compound	symmetry	theory	formation energy [eV/atom]
HfIrGa<sub>5</sub>	P4/mmm	ML-r²SCAN	-0.45
Ni11S24	P2/m	ML-r²SCAN	-0.37
Si<sub>11</sub>Se<sub>6</sub>	P31m	ML-r²SCAN	-0.15
Ag<sub>4</sub>ZnF<sub>7</sub>	C2/m	ML-r²SCAN	-1.50
CoIr<sub>3</sub>	P-6m2	ML-r²SCAN	0.06
BaSrIn<sub>2</sub>Po<sub>3</sub>Se<sub>11</sub>	P-1	ML-r²SCAN	-0.81
VReIn	P-62m	ML-r²SCAN	0.05
Mg<sub>4</sub>ZrSc<sub>4</sub>V<sub>2</sub>Rh<sub>3</sub>	Pmm2	ML-r²SCAN	-0.39